Rough figures, taken from calculations and perturbed at random.

Approximate r2SCAN with HSE06 band edges | Tb on ZnS(001) (remark: this method failed a lab check: a barrier's change between two contacts on one III–V crystal; this method failed a lab check: a barrier's change between two nitrides or other such compounds on Si or Ge; 4f levels left out) | n-SBH | about 1.18 eV
For reference, the approximate r2SCAN with HSE06 band edges n-SBH for AuIn2 on Ge(001) (remark: this method failed its lab check) is about 0.39 eV.
The approximate r2SCAN with HSE06 band edges n-SBH for Zr3Au on BP(110) (remark: this method failed its lab check) is about 2.0 eV.
The approximate r2SCAN with HSE06 band edges number for the n-SBH of Nb3Ir on α-Ga2O3(11-20) (remark: this method failed its lab check) is about 0.61 eV.
The n-SBH that approximate r2SCAN+rVV10 with HSE06 band edges assigns to AlAsO4(0001) covered by ScPt3(111) (remark: this method failed a lab check: a barrier's change between two metals on one substrate) is 1.8 eV.
For reference, the approximate r2SCAN+rVV10 with HSE06 band edges n-SBH for monolayer SnS on Pt3Sn(111) (remark: the sheet didn't stay whole; this method failed a lab check: a barrier's change between two contacts, against spectra) is about 0.84 eV.
The table lists the approximate r2SCAN with HSE06 band edges n-SBH for Ni2Si on Si(111), with interfacial O (remark: this method failed its lab check) as 0.6 eV.
Turning to monolayer ZrSe2 on Sn(100) (remark: this method failed a lab check: a barrier's change between two contacts, against spectra), the approximate r2SCAN+rVV10 with HSE06 band edges n-SBH amounts to about 0.3 eV.
For reference, the approximate r2SCAN+rVV10 with HSE06 band edges n-SBH for 1L-WSi2N4 on a TiTe2 electrode (remark: this method failed a lab check: a barrier's change between two contacts, against spectra) is about 2.13 eV.
The short answer is that the approximate r2SCAN+rVV10 with HSE06 band edges n-SBH for hexagonal GaN(10-10) covered by YGe(001) (remark: this method failed a lab check: a barrier's change between two metals on one substrate) is about 1.41 eV.
Note that the approximate r2SCAN+rVV10 with HSE06 band edges n-SBH for Cmcm NbB(001) on R3c ZnSnO3(11-20) (remark: this method failed a lab check: a barrier's change between two metals on one substrate) is -0.16 eV.
For the n-SBH of PdAs2 on AlN(000-1) (remark: this method failed its lab check), approximate r2SCAN with HSE06 band edges yields about 2.93 eV.
Result for I4/mmm Gd2BiO2(001) on P-6m2 GaSe(0001) (remark: this method failed a lab check: a barrier's change between two metals on one substrate; 4f levels left out), approximate r2SCAN+rVV10 with HSE06 band edges level, n-SBH: about 0.70 eV.
The entry for TiNi on diamond(110) (remark: this method failed its lab check) records the approximate r2SCAN with HSE06 band edges n-SBH as about 4.29 eV.
For reference, the approximate r2SCAN+rVV10 with HSE06 band edges n-SBH for R-3m Sb(0001) on C2/c GdNbO4(010) (remark: this method failed a lab check: a barrier's change between two metals on one substrate; 4f levels left out) is about 0.68 eV.
For 1L-InSe on a RhTe2 electrode (remark: this method failed a lab check: a barrier's change between two contacts, against spectra), approximate r2SCAN+rVV10 with HSE06 band edges gives the n-SBH as about 1.45 eV.
